These calculated values have been blurred a little, so none is exact

| formula | system | method | transition level above valence band (0/-2) [eV] |
|---|---|---|---|
| m-hafnium dioxide | carbon–yttrium complex (C_O–Y_Hf) | approximate HSE06 | 3.17 |